Approximate values from a learned model for known or invented materials (not simulated directly):

Q: What does an ML model of the study of adsorption in HSE06 (starting from r2SCAN's structures) give for the (112) face of ZnZrGe$_2$ (No. 123)?
A: The HSE06-calculated hydrogen adsorption energy ΔE_H is 0.04 eV.

Q: What does an ML model of the study of adsorption in HSE06 (starting from r2SCAN's structures) give for the (0001) face of Fe$_3$Nb$_2$Ge (No. 194)?
A: The HSE06-calculated fluorine adsorption energy ΔE_F is -1.56 eV.

Task: estimate the ML model of the study of adsorption in HSE06 (starting from r2SCAN's structures) result for the (011) face of ScAsSe (No. 71).
Answer: HSE06-calculated sulfur adsorption energy ΔE_S 0.11 eV

Q: What does ML-DFT-r2SCAN give for the (010) face of Bi$_2$SnAu$_3$ (No. 63)?
A: The E$_{ad}$ of N using r²SCAN is 1.85 eV.

Task: estimate the ML model of the study of adsorption in HSE06+D4 (starting from r2SCAN's structures) result for the (110) face of Zn$_2$Hf (No. 227).
Answer: adsorption energy ΔE_N calculated with HSE06+D4 -2.54 eV

Q: What does ML-RPBE give for the (100) face of Ti$_3$CaCN$_3$ (No. 221)?
A: The ΔE_H (RPBE) is -0.41 eV.

Q: What does ML-DFT-r2SCAN give for the (111) face of Ti$_3$Sc (No. 221)?
A: The E$_{ad}$ of S using r²SCAN is -3.88 eV.

Task: estimate the ML-DFT-r2SCAN result for the (102) face of RhNiSrAs$_2$ (No. 129).
Answer: E$_{ad}$ of O using r²SCAN 0.03 eV

Q: What does an ML model of the study of adsorption in HSE06+D4 (starting from r2SCAN's structures) give for the (112) face of Bi$_2$Pb$_2$Ba (No. 139)?
A: The energy of adsorption of HCOO from the D4-corrected HSE06 hybrid functional is -1.69 eV.

Task: estimate the ML-RPBE result for the (20$\bar{2}$3) face of RuV$_3$Ti$_2$ (No. 194).
Answer: ΔE_O (RPBE) -3.10 eV

Q: What does ML-RPBE give for the (112) face of InZrRh$_2$ (No. 139)?
A: The ΔE_N (RPBE) is -0.01 eV.

Q: What does ML-RPBE give for the (001) face of ZrHf$_3$N (No. 6)?
A: The ΔE_O (RPBE) is -3.28 eV.

Q: What does ML-RPBE give for the (211) surface of MnHg3S4 (Pm-3n)?
A: The ΔE_H (RPBE) is 0.33 eV.

Task: estimate the ML model of the study of adsorption in HSE06 (starting from r2SCAN's structures) result for the (11$\bar{2}$2) face of tungsten disilicide (No. 180).
Answer: HSE06-calculated oxygen adsorption energy ΔE_O -0.98 eV

Q: What does ML-RPBE give for the (001) face of AlTcSb (No. 129)?
A: The ΔE_H (RPBE) is 0.09 eV.

Q: What does ML-DFT-r2SCAN give for the (103) face of BeAu$_2$Mg (No. 123)?
A: The E$_{ad}$ of H using r²SCAN is -0.15 eV.

Task: estimate the ML model of the study of adsorption in HSE06+D4 (starting from r2SCAN's structures) result for the (111) surface of PrZnSn (Fmm2).
Answer: adsorption energy ΔE_H calculated with HSE06+D4 -0.62 eV

Q: What does ML-RPBE give for a (105) slab of tetragonal SrPd<sub>2</sub>ZnGa (I-4m2)?
A: The RPBE adsorption energy of CO is -0.67 eV.

Q: What does ML-RPBE give for the (100) face of titania (No. 60)?
A: The RPBE adsorption energy of CO is -0.10 eV.

Q: What does ML-DFT-r2SCAN give for the (01-12) surface of ScRhO3 (R-3)?
A: The adsorption energy of OH calculated with the r²SCAN functional is -0.09 eV.

Task: estimate the ML-DFT-r2SCAN result for the (011) surface of Ta2Cr3B4 (P21/c).
Answer: E$_{ad}$ of O using r²SCAN -2.29 eV

Task: estimate the ML-RPBE result for the (11$\bar{2}$1) face of ScCuSi (No. 189).
Answer: RPBE adsorption energy of OOH 1.79 eV

Task: estimate the ML-RPBE result for the (103) face of Co$_4$Y$_3$B$_4$N$_3$ (No. 139).
Answer: ΔE_N (RPBE) -0.72 eV

Task: estimate the ML-RPBE result for the (100) face of Os$_2$Sc (No. 227).
Answer: ΔE_S (RPBE) -2.93 eV

Task: estimate the ML-RPBE result for the (0001) face of RhPd$_5$ (No. 164).
Answer: ΔE_H (RPBE) -0.42 eV

Q: What does ML-RPBE give for the (100) face of SnMgAg$_2$Se$_4$ (No. 7)?
A: The ΔE_H (RPBE) is 0.89 eV.

Q: What does ML-RPBE give for the (010) surface of Ho3Ta6Si5B18 (Ibam)?
A: The RPBE adsorption energy of CO is -1.08 eV.

Q: What does ML-RPBE give for the (112) face of dihafnium silicide (No. 140)?
A: The ΔE_O (RPBE) is -2.91 eV.

Q: What does ML-RPBE give for the (010) face of RuMgO$_3$ (No. 62)?
A: The ΔE_H (RPBE) is -0.75 eV.

Task: estimate the ML-RPBE result for the (10$\bar{1}$4) face of IrLaP (No. 194).
Answer: ΔE_N (RPBE) -0.44 eV

Q: What does ML-RPBE give for the (101) face of IrTiSi (No. 62)?
A: The ΔE_H (RPBE) is -0.68 eV.

Task: estimate the ML model of the study of adsorption in HSE06 (starting from r2SCAN's structures) result for the (211) surface of Fe2CrIn (Fm-3m).
Answer: HSE06-calculated fluorine adsorption energy ΔE_F -1.18 eV